| Compound | Symmetry | System | Method | Result |
|---|---|---|---|---|
| orthorhombic ZrAu | Pnma, No. 62 | - | ML-r2SCAN meta-GGA | ρ(300 K) 53 uOhm cm |
| orthorhombic Li6SiGe2O9 | P212121, No. 19 | Li vacancy diffusion, ion charge: 1, path: the easiest | ML-r2SCAN on a learned potential's paths | migration energy barrier 0.55 eV |